Machine-learning estimates, not calculations

A nearest-neighbor pair of substitutional P on the Si sublattice and substitutional Ge on the Si sublattice in c-Si was studied in estimated HSE06, where its binding energy (positive if they attract) (Fermi level at mid-gap) equals -0.01 eV. The nearest-neighbour configuration of a single Zr atom replacing Al and the Mo-on-Al substitution in wurtzite AlN (P63mc) was studied in ML-predicted HSE06, where its pair binding energy at total charge +1 equals 0.38 eV.